# Machine-learning estimates for real and hypothetical materials (not calculations)

formula & space group & case & method & remark & result \\
\hline
KBaLaTi$_2$ReO$_9$ & #8 & - & ML-r2SCAN+U & - & average electron effective mass 1.0 m₀ \\
strontium aluminate & #14 & Al vacancy & ML-r2SCAN with HSE06 band edges & further charges may be stable & (0/-) level relative to the valence band maximum 2.1 eV \\